Machine-learning estimates, not calculations

Cu3Au(100) on a TiAl3(112) substrate; ML-estimated r²SCAN+rVV10; interface separation energy 3.67 J m⁻²
R-3 CaSnF6(01-12) on Fm-3m Rb2Se(110); ML-estimated r²SCAN+rVV10; interface separation energy 0.5 J m⁻²
P63/mmc Be(10-11) on Pm-3m TiRu(100); ML-estimated r²SCAN+rVV10; interface separation energy 4.4 J m⁻²
Pd3B(001) on a cubic LaAlO3(110) substrate; ML-estimated r²SCAN+rVV10 (remark: this method failed a lab check: work of separation); interface separation energy 1.72 J m⁻²
NbTe2(20-1) on a PbTi3O7(001) substrate; ML-estimated r²SCAN+rVV10 (remark: this method failed a lab check: work of separation); interface separation energy 0.45 J m⁻²
TaSi2(10−11) (C40 structure)/Pt(001) interface; ML-estimated r²SCAN+rVV10 (remark: this method has passed no lab check, and failed one on pairs that react); work of interfacial separation per unit area 4.93 J m⁻²
P63/mmc Nb2AlC(0001) on C2/m TaAs2(10-1); ML-estimated r²SCAN+rVV10; interface separation energy 3.28 J m⁻²
Tm2O2S(0001) on a BaZnOS(010) substrate; ML-estimated r²SCAN+rVV10; interface separation energy 0.56 J m⁻²